Approximate values from a learned model for possibly hypothetical materials:

| crystal | functional | remark | work of interfacial separation per unit area [J/m^2] |
|---|---|---|---|
| B-terminated VB2(0001) with a Pb(001) overlayer | ML-r2SCAN+rVV10 | this method failed a lab check | 1.56 |
| IrSi(011) with a Ba(110) overlayer | ML-r2SCAN+rVV10 | this method failed a lab check | 2.39 |
| Al-terminated Ti2AlN(0001) with a Pd(001) overlayer | ML-r2SCAN+rVV10 | this method failed a lab check | 4.93 |
| MgAl2O4(001) with a Bi(0001) overlayer | ML-r2SCAN+rVV10 | this method failed a lab check | 0.31 |
| Ti-terminated Ti5Si3(0001) with a Ru(0001) overlayer | ML-r2SCAN+rVV10 | this method failed a lab check | 4.52 |
| Sc2Si2O7(110) with a V(110) overlayer | ML-r2SCAN+rVV10 | this method failed a lab check | 1.94 |
| Mo2N(001) with a Mo(110) overlayer | ML-r2SCAN+rVV10 | this method failed a lab check | 4.41 |
| BeO(11−20) with a TiAl(101) overlayer | ML-r2SCAN+rVV10 | this method failed a lab check | 0.82 |